- TmAu (110) grown on Ni3Sn4 (100): ML-r²SCAN+rVV10 (remark: this method failed a lab check) separation work 2.72 J/m^2
- H6TeO6 (R3, rhombohedral), 300 K: ML-r²SCAN+rVV10 monoisotopic lattice thermal conductivity 4.0 W/m-K
- junction between InxGa1−xP (x = 0.6875) and InxAl1−xP (x = 0.625) on GaAs(001): ML-HSE06+SOC (remark: this method failed a lab check) conduction band offset ΔE_c (positive if lower in In0.6875Ga0.3125P) 0.33 eV
- Al2Fe4S9 (aluminum iron sulfide) (Imm2, orthorhombic): ML-HSE06+D3 predicted energy gap 1.55 eV
- P63/mmc Ru(0001) on Fm-3m LiF(100): ML-r²SCAN+rVV10 with HSE06 band edges (remark: this method failed a lab check) Φ_Bn 5.58 eV
- Ti3Mn3Sb2 (I4/mmm): ML-r2SCAN meta-GGA bulk resistivity at room temperature 63 uOhm cm
- Ba15Sn7As20 (Pbam), at 300 K: ML-r²SCAN+rVV10 monoisotopic lattice thermal conductivity 1.14 W/m-K
- CrGeO3(OH) (P1, triclinic): ML-r2SCAN meta-GGA shear modulus G 107 GPa
- Y2ZnSe4 (yttrium zinc selenide) (Pnma, orthorhombic): ML-r²SCAN+rVV10 (remark: without LO-TO splitting) ω_max(Γ) 258 cm-1
- NdSbGeO6 (P-6c2, hexagonal): ML-r²SCAN, quasi-harmonic to first order direction-averaged linear expansion coefficient α_L(300 K) computed with the r2SCAN functional 4.5 ppm/K
- β-Al0.75Ga1.25O3/β-Al1.5Ga0.5O3 on β-Al1.25In0.25Ga0.5O3(−201): an ML model of a dielectric-dependent hybrid+SOC (remark: this method failed a lab check) valence band offset ΔE_v (positive if lower in β-Al1.5Ga0.5O3) 0.26 eV
- amorphous Ti88Zr12 oxide: ML-r²SCAN+rVV10 (remark: a learned potential made the glass) elastic modulus 127 GPa